Approximate values from a learned model for possibly hypothetical materials (not calculations)

With ML-r2SCAN with HSE06's shift, we obtain for amorphous Zr45La29Hf26 oxide (remark: a learned potential made the glass; this method failed a lab check) an estimated Tauc band gap of 5.25 eV.
With ML-r2SCAN+rVV10, we obtain for P63mc CdSe(10-10) on Pnma NiGe(001) (remark: this method failed a lab check) a W_sep of 1.01 J/m^2.
With ML-DFT (r2SCAN), we obtain for the (100) surface of Nb4Co2C (Fd-3m) a surface energy γ of 2.98 J/m^2.
Calculations on a (110)-oriented surface of tetragonal AgB₂O₄ (I4̄2d, no. 122) with ML-DFT (r2SCAN) yield an ionisation energy of 7.20 eV.
Calculations on TaFeCo2Ni2Pt2 (P3m1) with ML-DFT (r2SCAN) yield a G of 83 GPa.
Calculations on the dinickel boride (110) [I4/mcm]/CaMg₂Bi₂(0001) [P3̄m1] interface with ML-r2SCAN+rVV10 with HSE06 band edges (remark: this method failed a lab check) yield an n-type barrier height of 0.61 eV.
With ML-r2SCAN with HSE06 band edges, we obtain for a substitutional Eu impurity at the Bi site in monoclinic BiB₃S₆ (P2₁/c, no. 14) (remark: further charges may be stable) a (0/−1) defect level above the top of the valence band of 1.22 eV.
Calculations on lead sulfide (100) [Fm3̄m] covered by germanium(100) [Fd3̄m] with ML-r2SCAN+rVV10 (remark: this method failed a lab check) yield a W_sep of 0.84 J/m^2.
Calculations on a (110)-oriented surface of orthorhombic Cu₂MgSiTeS₃ (Pmn2₁, no. 31) with ML-DFT (r2SCAN) yield an ionisation energy of 5.03 eV.
Calculations on a crystalline Zr₃SnC₄ gate on hafnium oxide with ML-DFT (r2SCAN) (remark: a learned potential made the glass) yield a work of separation with slabs frozen at the interface geometry of 1.78 J/m^2.
With ML-r2SCAN+rVV10, we obtain for non-crystalline 31.3Al₂O₃·21.4La₂O₃·27.5SrO·19.8SiO₂ (remark: a learned potential made the glass) a ΔE_form of -3.39 eV per atom.
With ML-r2SCAN+rVV10, we obtain for α-Tb₂S₃ a direction-averaged phonon thermal conductivity of the isotopically pure crystal at 300 K from the Boltzmann transport equation with r2SCAN of 3.23 W/(m·K).
Calculations on the Al₀.₇Nb₀.₃O₁.₈–1L-MoSe₂ interface with ML-r2SCAN with hybrid band edges (remark: a learned potential made the glass; this method failed a lab check) yield a conduction band step from MoSe₂ to Al₀.₇Nb₀.₃O₁.₈ of 0.85 eV.
With ML-DFT (r2SCAN), we obtain for a (101̄1)-oriented surface of hexagonal CePd₄B (P6/mmm, no. 191) a surface energy γ of 1.47 J/m^2.
Calculations on Na(110) on Sr-ended SrSnO3(010) (orthorhombic perovskite structure) with ML-r2SCAN+rVV10 with HSE06 band edges yield an n-type barrier height of 0.05 eV.
With ML-r2SCAN+rVV10, we obtain for monoclinic CuTa₄S₈ (Pm, no. 6) a plasma energy of 2.02 eV.